Machine-learning estimates for possibly hypothetical materials:

Within ML-DFT (r2SCAN), BiBa₂(OH)₇ in C2/c is found to have a centre of the most intense infrared absorption band of 1352 1/cm.

MgZnTe2 in Cm was studied in ML-r²SCAN+rVV10 and r²SCAN, where its centre of the most intense infrared absorption band equals 249 1/cm.

ordered Sr₀.₇₅Ca₀.₂₅S in Cmmm was studied in ML-r²SCAN+rVV10 and r²SCAN, where its centre of the most intense infrared absorption band equals 190 1/cm.

ordered MgTe₀.₅S₀.₅ in Pmmn was studied in ML-DFT (r2SCAN), where its centre of the most intense infrared absorption band equals 220 1/cm.

SrCF in C2/m was studied in ML-DFT (r2SCAN), where its centre of the most intense infrared absorption band equals 254 1/cm.

ZnCrF₅ in C2/c was studied in ML-r²SCAN+U and HSE06, where its centre of the most intense infrared absorption band equals 569 1/cm.

Within ML-DFT (r2SCAN), KBiO₂ in C2/c is found to have a centre of the most intense infrared absorption band of 276 1/cm.

Within ML-DFT (r2SCAN), CuTi2O5 in Pmmn is found to have a centre of the most intense infrared absorption band of 472 1/cm.